Properties predicted by machine learning for known or invented materials

Q: What does ML-r²SCAN+rVV10 with HSE06 band edges give for R-3m Sb2Te3(0001) on P-4m2 InGaSb2(001) [zincblende (100)]?
A: The valence band offset (Sb₂Te₃ relative to InGaSb₂) is -0.61 eV.